Approximate values: calculated results with some random noise added.

Property: migration barrier (within the (0 0 1) plane); system: diffusion of O-site N via O vacancies in tetragonal tin(II) oxide (1- charge state) (remark: In r2SCAN, at the highest saddle, a mostly filled level lies 0.15 eV above the host's conduction edge, so with that method's gap the defect may not hold this charge there); approximate DFT-r2SCAN value: about 2.06 eV.
The approximate DFT-HSE06 functional places the migration barrier (in all three dimensions) for vanadium migration by the interstitial mechanism in Si (Fd-3m, diamond-cubic, charge 0, unpaired electrons: 1) (remark: If the spin changes on the way, to 5 unpaired electrons, the barrier in r2SCAN could be as low as 1.18 eV; In HSE06 the form with 5 unpaired electrons is 0.09 eV lower, and its own barrier is 1.00 eV; If the spin changes on the way, to 3 unpaired electrons, the barrier in r2SCAN could be as low as 1.38 eV; If the spin changes on the way, to 3 unpaired electrons, the barrier in HSE06 could be as low as 1.12 eV) at about 1.8 eV.
The approximate DFT-r2SCAN prediction for the migration barrier (along [0 1 0]) of Zn hopping between interstitial positions in orthorhombic yttrium(III) fluoride (neutral charge state) is 0.15 eV.
In approximate DFT-HSE06, the migration barrier (in all three dimensions) associated with P hopping between interstitial positions in tetragonal strontium titanium trioxide (5+ charge state) is 1.83 eV.
The approximate DFT-HSE06 functional places the migration barrier (within the (1 0 0) plane) for Cu hopping between interstitial positions in monoclinic hafnium(IV) oxide (1+ charge state) at about 2.04 eV.
The approximate DFT-r2SCAN number for the migration barrier (within the (0 0 1) plane) of Zr hopping between interstitial positions in wurtzite beryllium monoxide (2+ charge state) (remark: If the spin changes on the way, to 2 unpaired electrons, the barrier in r2SCAN could be as low as 1.98 eV) is about 2.33 eV.
For the migration barrier (within the (0 0 1) plane) for Zr hopping between interstitial positions in bulk 2H-moly disulfide (2+ charge state, unpaired electrons: 2) (remark: r2SCAN's barrier changed by -0.22 eV from the smaller supercell to the larger, so it may not be converged in the cell's size; The lowest form's or the saddle's largest moves, in the smaller cell and then in HSE06, add up to over 0.8 Å, so HSE06's value is less sure), the approximate DFT-HSE06 value is about 0.5 eV.
For reference, the approximate DFT-r2SCAN migration barrier (in all three dimensions) for As hopping between interstitial positions in bixbyite scandium sesquioxide (1- charge state) is 0.96 eV.
The entry for Au hopping between interstitial positions in orthorhombic yttrium(III) fluoride (1- charge state) records the approximate DFT-HSE06 migration barrier (in all three dimensions) as about 1.06 eV.
For the migration barrier (along [0 0 1]) for vanadium hopping between interstitial positions in rutile titanium(IV) oxide (5+ charge state) (remark: In r2SCAN a form with the displaced host atom further from the guest, or the host further rearranged, lies up to 0.3 eV below the lowest compact form), the approximate DFT-HSE06 value is about 0.18 eV.
